Estimated by a model fitted to DFT

Q: What does surrogate r2SCAN+rVV10 give for Sc2C(0001) [P-3m1] grown on V3B2(201) [P4/mbm]?
A: The work of separation (WoS) is 3.39 J m-2.

Q: What does surrogate r2SCAN+rVV10 give for R-3m KPrS2(10-14) on Pm-3m RbAu(110)?
A: The work of separation (WoS) is 0.47 J m-2.

Q: What does surrogate r2SCAN+rVV10 give for Ni(001) on B-ended MgB2(0001) (aluminium diboride structure) (remark: this method has passed no lab check, and failed one on pairs that react)?
A: The interfacial cleavage energy is 5.28 J m-2.

Task: estimate the surrogate r2SCAN+rVV10 result for Im-3m W(110) on Fd-3m YIr2(111).
Answer: work of separation (WoS) 4.39 J m-2

Q: What does surrogate r2SCAN+rVV10 give for Pm-3m AuZn(111) on P4/mmm CoPt(001)?
A: The work of separation (WoS) is 3.64 J m-2.

Task: estimate the surrogate r2SCAN+rVV10 result for Fm-3m ErSb(100) on P63/mmc Ti(10-10).
Answer: work of separation (WoS) 2.49 J m-2

Q: What does surrogate r2SCAN+rVV10 give for the interface between Sb(0001) and tetragonal zirconia-type ZrO2(001) (remark: this method failed a lab check: a work of adhesion's change between two substrates)?
A: The interfacial cleavage energy is 0.35 J m-2.

Q: What does surrogate r2SCAN+rVV10 give for TiIr3(111) [Pm-3m] grown on PtTe2(0001) [P-3m1]?
A: The work of separation (WoS) is 2.04 J m-2.

Q: What does surrogate r2SCAN+rVV10 give for Cu(100) [Fm-3m] grown on SrZn2P2(0001) [P-3m1] (remark: this method failed a lab check: work of separation)?
A: The work of separation (WoS) is 1.74 J m-2.

Q: What does surrogate r2SCAN+rVV10 give for R-3m Ti8C5(0001) on Fm-3m Ag(100)?
A: The work of separation (WoS) is 3.29 J m-2.

Q: What does surrogate r2SCAN+rVV10 give for LaCd(110) [Pm-3m] grown on Hf5Ge3(10-10) [P6_3/mcm]?
A: The work of separation (WoS) is 2.69 J m-2.

Q: What does surrogate r2SCAN+rVV10 give for BaPd(111) [Cmcm] grown on WSi2(001) [I4/mmm]?
A: The work of separation (WoS) is 2.32 J m-2.

Task: estimate the surrogate r2SCAN+rVV10 result for PrMg2(100) [Fd-3m] grown on Na(100) [Im-3m].
Answer: work of separation (WoS) 0.89 J m-2

Task: estimate the surrogate r2SCAN+rVV10 result for PdHg(101) [P4/mmm] grown on NdPdBi(110) [F-43m] (remark: this method failed a lab check: work of separation).
Answer: work of separation (WoS) 1.77 J m-2

Task: estimate the surrogate r2SCAN+rVV10 result for LaMg(110) [Pm-3m] grown on AlInN2(100) [Pmc2_1] [wurtzite (11-20)] (remark: this method failed a lab check: work of separation).
Answer: work of separation (WoS) 2.56 J m-2

Task: estimate the surrogate r2SCAN+rVV10 result for LaSn3(110) [Pm-3m] grown on FeRh(110) [Pm-3m].
Answer: work of separation (WoS) 2.38 J m-2